Estimated by a model fitted to DFT

Within ML-predicted HSE06, Br migration by the interstitial mechanism in AlAs (space group F-43m) (zinc-blende, charge +1) is found to have an energy barrier for diffusion (excluding formation) of 1.39 eV.

Within estimated r2SCAN, As_int^+1 in YOF (space group R-3m) (rhombohedral) is found to have a kinetic barrier to long-range diffusion of 1.49 eV.

Within surrogate r2SCAN, Ta migration by the interstitial mechanism in SiGe (space group F-43m) (ordered zinc-blende, charge -1) is found to have a migration barrier of 1.96 eV.

The As_Pt–V_Pt complex in Pt (space group Fm-3m) (fcc) was studied in ML-estimated r2SCAN, where its hopping barrier for long-range diffusion equals 0.88 eV.

Within surrogate r2SCAN, interstitial C [+2] in cuprite Cu2O is found to have a migration barrier of 1.1 eV.

Interstitial germanium diffusion in BN (space group F-43m) (zinc-blende, charge 0) was studied in surrogate r2SCAN, where its migration enthalpy equals 1.83 eV.

Within surrogate r2SCAN, the Ta interstitial [+1] in GaAs (zinc-blende) is found to have a rate-limiting migration barrier of 1.5 eV.

Within ML-predicted r2SCAN, vacancy-mediated Se_O (V_O partner) in the 0 charge state in monoclinic HfO2 is found to have a migration energy of 3.11 eV.

B(i) in charge state +3 in GeO2 (space group P3121) (α-quartz) was studied in ML-estimated HSE06, where its diffusion barrier equals 0.9 eV.

Lu_W + V_W complex in W (bcc) was studied in estimated r2SCAN, where its migration barrier equals 2.06 eV.

B-site Ca with an adjacent B vacancy, q = -4 in BAs (space group F-43m) (zinc-blende) was studied in surrogate r2SCAN, where its activation energy for migration equals 3.76 eV.

Migration of interstitial Cr in CdTe (space group F-43m) (zinc-blende, charge +1) was studied in ML-predicted HSE06, where its rate-limiting migration barrier equals 0.56 eV.